- Ba4EuBi7F48 [I4]: ML-r2SCAN+rVV10 shifted to the HSE06 gap birefringence at 589 nm 0.0197
- Ca3SiP4 [Pnma]: ML-r2SCAN shifted to the HSE06 gap birefringence at 589 nm 0.74
- KPb2NiO6 [P1]: ML-r2SCAN+U shifted to the HSE06 gap birefringence at 589 nm 0.63
- Hg₂SeF₂ [P3₁, No. 144]: ML-r2SCAN+rVV10 shifted to the HSE06 gap birefringence at 589 nm 0.150
- WPdPt₂O₆ [Cmmm, No. 65]: ML-r2SCAN+U shifted to the HSE06 gap birefringence at 589 nm 0.59
- Ba4Ca3ZnCr8O32 [C2/m]: ML-r2SCAN shifted to the HSE06 gap birefringence at 589 nm 0.055
- CaBi2O4 [R3m]: ML-r2SCAN shifted to the HSE06 gap + SOC birefringence at 589 nm 0.064
- Mg2VS3 [P-3m1]: ML-r2SCAN+rVV10 shifted to the HSE06 gap birefringence at 589 nm 0.055
- Tb₂Dy₄S₉ [P3m1, No. 156]: ML-r2SCAN shifted to the HSE06 gap birefringence at 589 nm 0.036
- Ca₂Cr₃Fe₄P₃O₁₉ [P2, No. 3]: ML-r2SCAN+U shifted to the HSE06 gap birefringence at 589 nm 0.079
- CaAg₂SnO₄ [I4̄2m, No. 121]: ML-r2SCAN+rVV10 shifted to the HSE06 gap birefringence at 589 nm 0.054
- Hg₃(SO₄)(TeO₃)₂ [P2₁, No. 4]: ML-r2SCAN+rVV10 shifted to the HSE06 gap birefringence at 589 nm 0.143
- calcium titanium oxide [Pna2₁, No. 33]: ML-r2SCAN shifted to the HSE06 gap birefringence at 589 nm 0.025
- CsNaCr₂Cl₈ [R3̄, No. 148]: ML-r2SCAN+rVV10 shifted to the HSE06 gap birefringence at 589 nm 0.0104
- Ca₂Ti₄Cu₅BrO₁₂ [P1̄, No. 2]: ML-r2SCAN shifted to the HSE06 gap birefringence at 589 nm 0.169
- Ti₂AlCd₂In₅O₁₅ [R3̄, No. 148]: ML-r2SCAN shifted to the HSE06 gap birefringence at 589 nm 0.061